Machine-learned estimates follow: all values approximate what the named method would give, and none is a calculation or measurement. Some random noise has been added.

The ML-predicted r2SCAN functional places the segregation energy (best interface site versus semiconductor bulk, negative values favour pile-up) for interstitial Cu at the interface between ScZn (relaxed from COD 1527719) and Si(001) (remark: an idealized interface) at about -1.5 eV.
Based on ML-predicted HSE06, the binding energy (neutral defects, positive if bound) for Ru on Zn's site next to interstitial Pd in zinc-blende ZnS (F-43m) is estimated at about 1.28 eV.
The table lists the ML-predicted HSE06 binding energy (positive if they attract) (between neutral defects) for the C-H pair (C<sub>O</sub>–H<sub>i</sub>) in sinoite (N<sub>2</sub>OSi<sub>2</sub>) as 4.5 eV.
Turning to the In(101)/caesium chloride-structured RuSi(110) junction incorporating C at 13.9 atoms per nm² (remark: not checked against measurements), the ML-predicted r2SCAN relaxed adhesion energy (work per area to split the interface, minimized over which surface keeps the impurity) amounts to 0.71 J m-2.
Applied to Cr on Si's site next to interstitial H in diamond cubic Si (Fd-3m), ML-predicted HSE06 gives the binding energy E$_{b}$ (neutral pair from neutral constituents, > 0 is attractive) as 2.43 eV.
The predicted binding energy (positive if they attract) (between neutral defects) for Re on La's site next to interstitial Cu in hexagonal La2O3 (P-3m1), using ML-predicted HSE06, is about 2.3 eV.
For the segregation energy per atom (most stable interface position minus a position inside the semiconductor) for an interface between Zr₂Si and Si(111) containing a substitutional C atom (remark: an idealized interface), the ML-predicted r2SCAN value is -1.0 eV.
ML-predicted HSE06 | Fe on Si's site next to interstitial Cl in 4H-SiC (P63mc) | binding energy (positive if they attract) (between neutral defects) | 3.04 eV
For Ca on Si's site next to interstitial Ni in zinc-blende SiGe (F-43m, an ordered alloy), the binding energy of the complex (positive if bound) for neutral defects expected from ML-predicted HSE06 is 2.2 eV.
Applied to the (F(P) + F(i)) complex in 3C-GaP, ML-predicted HSE06 gives the E_bind (> 0 is attractive) for neutral defects as 3.6 eV.
The relaxed work of adhesion for Ru(0001) on MnP-structured IrSi(011) with 8.3 atoms of F per square nanometre between them (remark: this method has passed no lab check, and failed one on pairs that react), according to ML-predicted r2SCAN+rVV10, is 0.3 J m-2.
